README: all listed values are machine-learned estimates of what the stated method would give and should not be cited as calculations or measurements. Some random noise has been added.

ML-HSE06 E$_{bind}$ for neutral pair from neutral constituents (positive means attraction) for Se on N's site next to interstitial Cr in BN (F-43m): -0.3 eV.
Within ML-r²SCAN, the interface segregation energy (lowest-energy interface site minus semiconductor bulk site) for an extra vanadium atom between lattice sites where Ta meets Ge (110) (remark: an idealized interface) comes to about -3.6 eV.
The ML-r2SCAN+rVV10 value of the separation energy per unit area (after relaxation, impurity kept on the side that minimizes the energy) for the Cu (111)/Ta2C (01-12) (anti-CdI2 structure) junction incorporating C at a coverage of 2/3 ML (remark: this method has passed no lab check, and failed one on pairs that react) is 1.91 J/m2.
Based on ML-r²SCAN, the relaxed interfacial work of separation for the Ru (0001)/Si-terminated La2SiO5 (010) (X1 oxyorthosilicate structure) stack with O at 12.9 atoms per nm² between the layers (remark: not checked against measurements) is estimated at about 0.53 J/m2.
[ML-HSE06] The stepwise interstitial binding energy for α-Ge containing an interstitial S atom attached to a monovacancy with four P substituted in its first shell (remark: all defects neutral) is about 1.6 eV.
Turning to the Nb3Ge (A15)/Si (111) heterointerface hosting the Co_i defect (remark: an idealized interface), the ML-r²SCAN solute segregation energy (energy with the dopant at its preferred interface site less that with it in the semiconductor) amounts to about -2.1 eV.
This section concerns Mg on Si's site next to Ni on Si's site in diamond cubic Si (Fd-3m), whose binding energy of the complex for neutral defects (positive = bound) in ML-HSE06 is 1.6 eV.
When a calcium atom occupying a germanium lattice site adjacent to a chromium atom occupying a silicon lattice site (Ca_Ge–Cr_Si) in zinc-blende Si0.5Ge0.5 (F-43m, alloy in an ordered configuration) is treated with ML-HSE06, the pairing energy (neutral pair from neutral constituents, positive = bound) is 1.9 eV.
The segregation energy (best interface site versus semiconductor bulk, negative values favour pile-up) for the Ga-on-Si substitution at the junction of Hf5Ga3 and SiGe (001) (remark: an idealized interface), according to ML-r²SCAN, is -1.0 eV.
